A fitted model's guesses for known or invented materials (not simulated directly).

## Y2C contact to Ge (001)
ML-r2SCAN meta-GGA results
interface energy: -1.14 J m-2

## C49-TiSi2 on AlGaAs2(001)
ML-r2SCAN meta-GGA results
interface energy: 0.77 J m-2

## Sc5Sn3 on InGaP2(110)
ML-r2SCAN meta-GGA results
interface energy: -0.98 J m-2

## VNi2Ga contact to BP (110)
ML-r2SCAN meta-GGA results
interface energy: 1.42 J m-2

## ZrGe contact to CdSe (0001)
ML-r2SCAN meta-GGA results
interface energy: -0.30 J m-2

## HfB2 contact to AlGaSb2 (110)
ML-r2SCAN meta-GGA results
interface energy: 1.97 J m-2

## YGa contact to InP (110)
ML-r2SCAN meta-GGA results
interface energy: -1.00 J m-2

## CuAl2 contact to β-Ga2O3 (-201)
ML-r2SCAN meta-GGA results
interface energy: -3.31 J m-2

## PtIn2 contact to GaN (0001)
ML-r2SCAN meta-GGA results
interface energy: 1.78 J m-2

## TaPd2 contact to CdSe (0001)
ML-r2SCAN meta-GGA results
interface energy: 0.77 J m-2

## LaPb3 contact to GaN (0001)
ML-r2SCAN meta-GGA results
interface energy: 0.84 J m-2

## Be5Au contact to GaN (000-1)
ML-r2SCAN meta-GGA results
interface energy: -0.53 J m-2

## VNi3 contact to Si (001)
ML-r2SCAN meta-GGA results
interface energy: -0.01 J m-2

## HfRh contact to AlSb (110)
ML-r2SCAN meta-GGA results
interface energy: 0.24 J m-2

## VZn3 contact to 3C-SiC (110)
ML-r2SCAN meta-GGA results
interface energy: 2.28 J m-2

## VP contact to GaAs (110)
ML-r2SCAN meta-GGA results
interface energy: 1.55 J m-2

## Pd contact to O-terminated diamond (111)
ML-r2SCAN meta-GGA results
interface energy: -0.47 J m-2

## PtSi contact to 6H-SiC (0001)
ML-r2SCAN meta-GGA results
interface energy: 1.32 J m-2

## NbZn3 contact to GaAs (001)
ML-r2SCAN meta-GGA results
interface energy: 0.95 J m-2

## RhBi on ZnO(0001)
ML-r2SCAN meta-GGA results
interface energy: 1.16 J m-2

## C49-TiSi2 on InAs(001)
ML-r2SCAN meta-GGA results
interface energy: 0.71 J m-2

## ScNi contact to diamond (110)
ML-r2SCAN meta-GGA results
interface energy: 2.94 J m-2

## Sc3CoC4 contact to CdTe (110)
ML-r2SCAN meta-GGA results
interface energy: -0.05 J m-2

## Ti2In5 contact to InP (110)
ML-r2SCAN meta-GGA results
interface energy: 0.67 J m-2

## AuGa2 contact to GaAs (110)
ML-r2SCAN meta-GGA results
interface energy: 0.79 J m-2

## Y3Au2 contact to BAs (001)
ML-r2SCAN meta-GGA results
interface energy: -0.82 J m-2

## PdIn contact to O-terminated diamond (110)
ML-r2SCAN meta-GGA results
interface energy: 1.69 J m-2

## TiCo3 on F-terminated diamond(110)
ML-r2SCAN meta-GGA results
interface energy: -2.75 J m-2

## ZrGe2 contact to ZnS (110)
ML-r2SCAN meta-GGA results
interface energy: 0.08 J m-2

## Zr contact to 3C-SiC (110)
ML-r2SCAN meta-GGA results
interface energy: 0.51 J m-2

## Tb contact to 6H-SiC (000-1)
ML-r2SCAN meta-GGA results
interface energy: 0.83 J m-2

## TaB on Ga2AsP(110)
ML-r2SCAN meta-GGA results
interface energy: 1.78 J m-2